README: all listed values are machine-learned estimates of what the stated method would give and should not be cited as calculations or measurements. Some random noise has been added.

If you need the interfacial dopant segregation energy for an interface between Ir2Si and Si(110) containing a single boron interstitial (remark: an idealized interface), ML-estimated r²SCAN gives about -3.4 eV.
The ML-estimated r²SCAN value of the dopant segregation energy (best interface site relative to the semiconductor interior, negative if the interface is preferred) for substitutional tin on the Si site in the interfacial region of Rh (fcc)/Si(111) (remark: an idealized interface) is about -0.5 eV.
Q: What is the ML-estimated r²SCAN energy of segregation (dopant at the optimal interface site minus dopant in the semiconductor) for a single phosphorus atom replacing Si at the plane of contact between TiB and Si(110) (remark: an idealized interface)? A: -1.6 eV.
Applied to one ruthenium atom in an interstitial position at the interface between GdSi and SiGe(001) (remark: an idealized interface), ML-estimated r²SCAN gives the segregation energy as -3.7 eV.
The ML-estimated r²SCAN value of the segregation energy (energy change on moving the dopant from inside the semiconductor to its most stable interface site) for selenium substituting for Si at the junction of Mo and Si(111) (remark: an idealized interface) is -2.1 eV.
For a system consisting of germanium on a host lattice site located at the Si(001)/Cd boundary (remark: an idealized interface), the ML-estimated r²SCAN segregation energy (minimum dopant energy over interface sites minus its energy within the semiconductor) is -0.3 eV.
As for substitutional boron on the Si site placed at the ScB2-on-SiGe(001) interface (remark: an idealized interface), the segregation energy with ML-estimated r²SCAN comes out at -0.5 eV.
